Estimates for ideal, clean interfaces

formula & method & remark & work of separation [J/m²] \\
\hline
Pnma CaSnO3(010) on F-43m AlP(110) & ML-predicted r²SCAN+rVV10 & - & 2.02 \\
P3112 V6C5(0001) on Fm-3m ScB12(111) & ML-predicted r²SCAN+rVV10 & - & 5.92 \\
Fm-3m Ag(111) on P41212 SiO2(001) & ML-predicted r²SCAN+rVV10 & this method failed a lab check: work of separation & 0.95 \\
antifluorite Rh2P(100)/monoclinic Gd3BiO3(100) & ML-predicted r²SCAN+rVV10 & this method failed a lab check: work of separation & 2.9 \\
tetragonal Ti5Te4(100)/orthorhombic HfSi(001) & ML-predicted r²SCAN+rVV10 & - & 1.28 \\
cubic BaNbO3(110)/orthorhombic SrV2O6(001) & ML-predicted r²SCAN+rVV10 & this method failed a lab check: work of separation & 1.22 \\
Im-3m Cs(110) on Pm-3m ScPd3(100) & ML-predicted r²SCAN+rVV10 & - & 1.25 \\
Al(111) on BeAl2O4(100) (olivine structure) & ML-predicted r²SCAN+rVV10 & this method failed a lab check: a work of adhesion's change between two substrates & 1.43 \\